Calculated results with some random noise added

## ZnO in P63mc, Si on Zn moving with a neighbouring V_Zn, q = 0, wurtzite
approximate HSE06 results
migration barrier (within the (0 0 1) plane): 2.93 eV

## zinc-blende GaAs, complex of Se substituting for As and Te in place of one As atom
approximate HSE06 results
remark: the host may rearrange around Se_As–Te_As(0); at or just beyond a band edge in HSE06
(+2/0) level measured from the valence band maximum: 1.6 eV

## HfZrO4 in Pc, nearest-neighbour pair of one Y atom in place of a host Hf atom and substitutional Y on the Zr site, an ordered alloy
approximate HSE06 results
binding energy for Y_Hf(0) + Y_Zr(0) → Y_Hf–Y_Zr(0): 0.32 eV

## alpha-Al2O3, silicon on the aluminum site paired with titanium replacing an aluminum atom
approximate HSE06 results
pair binding energy (Si_Al(0) + Ti_Al(-1) → Si_Al–Ti_Al(-1)): 0.75 eV

## SnO2, P(i)^+5, rutile
approximate HSE06 results
remark: r2SCAN's barrier changed by +0.60 eV from the smaller supercell to the larger, so it may not be converged in the cell's size
migration enthalpy (along [0 0 1]): 1.81 eV

## 4H-SiC, Si_C substitutional defect as a nearest neighbour of interstitial H
approximate HSE06 results
complex binding energy for total charge -1: -0.02 eV

## beta-Si3N4, B on Si's site next to P on Si's site
approximate HSE06 results
remark: some electrons of B_Si–P_Si(-4) may be the host's own; B_Si–P_Si(-4) may not be converged
E(-2/-4) − E_VBM: 6.02 eV

## ZrSiO4, +1 state of Na in interstitial configuration, zircon-type
approximate r2SCAN results
migration enthalpy (along [0 0 1]): 0.38 eV

## Sc2O3 in Ia-3, interstitial Zn atom, q = +2, bixbyite
approximate r2SCAN results
rate-limiting migration barrier (in all three dimensions): 0.8 eV

## cubic BN, N vacancy and the S-on-N substitution side by side
approximate HSE06 results
remark: S_N–v_N can rearrange into a lower defect; v_N can rearrange into a lower defect
pair binding energy (S_N(+1) + v_N(0) → S_N–v_N(+1)): 1.21 eV

## diamond cubic Si in Fd-3m, complex of an Au_Si substitution and an extra, interstitial Fe atom
approximate HSE06 results
remark: at or just beyond a band edge in HSE06
-1/-2 level relative to the VBM: 0.98 eV

## anatase TiO2, V_O vacancy next to a H_i interstitial
approximate HSE06 results
remark: the atom fills the vacancy
binding energy, neutral complex from neutral partners: 0.84 eV

## hexagonal La2O3, Sr on the La site beside a Si_La substitution
approximate HSE06 results
fixed-charge binding energy (q = 0): 0.12 eV

## bixbyite In2O3 in Ia-3, C_O-Ga_In pair
approximate HSE06 results
remark: C_O–Ga_In(+6) may not be converged; C_O(+6) may not be converged
binding energy at E_F = the host's own trapped hole's level: 1.46 eV

## beta-Ga2O3, Be on Ga's site next to Cl on O's site
approximate HSE06 results
binding energy (attraction positive) for Be_Ga(-1) + Cl_O(+1) → Be_Ga–Cl_O(0): 1.86 eV

## α-quartz SiO2 in P3221, nitrogen atom occupying an oxygen site beside carbon in place of one silicon atom
approximate HSE06 results
remark: C_Si–N_O(+2) has rearranged away from the named sites
binding energy at E_F = the valence band's top: 1.57 eV

## hafnon, HfSiO4, V_O vacancy beside La in place of one Hf atom
approximate HSE06 results
pair binding energy (La_Hf(-1) + v_O(+2) → La_Hf–v_O(+1)): 1.33 eV

## monoclinic HfO2, In_Hf-V_O pair
approximate HSE06 results
defect-pair binding energy for In_Hf(0) + v_O(+2) → In_Hf–v_O(+2): 0.91 eV

## BAs, Se_As-V_As pair in charge state 0, zinc-blende
approximate r2SCAN results
remark: In r2SCAN the search met a form with two or more host atoms on other elements' sites, 4.9 eV under the path's top; The r2SCAN search in 64 sites also met a path whose top is at only about 6.1 eV; The program warned of unstable_filling at the lowest form or on the highest hop, so an electronic state may not be the lowest; At the highest saddle the closed shell isn't the lowest electronic state
migration enthalpy (in all three dimensions): 6.51 eV

## LiTaO3 in R3c, interstitial Au with charge +1, rhombohedral
approximate HSE06 results
remark: The r2SCAN search in 80 sites also met a path whose top is at only about 1.3 eV
migration energy (within the (0 0 1) plane): 1.54 eV

## monoclinic ZrO2 in P21/c, F on O's site next to N on O's site
approximate HSE06 results
remark: F_O–N_O(+6) may not be converged
energy released by the reaction F_O(+1) + N_O(+5) → F_O–N_O(+6): -0.54 eV

## bulk 2H-WSe2, substitutional N on the Se sublattice diffusing with a Se vacancy with charge -1
approximate r2SCAN results
activation energy for migration (within the (0 0 1) plane): 2.63 eV

## wurtzite AlN in P63mc, Sc on Al's site next to Y on Al's site
approximate HSE06 results
E(+1/0) − E_VBM: -0.01 eV

## diamond, Sn replacing a C atom next to the C vacancy
approximate HSE06 results
charge-conserving binding energy for Sn_C(0) + v_C(+1) → Sn_C–v_C(+1): 9.5 eV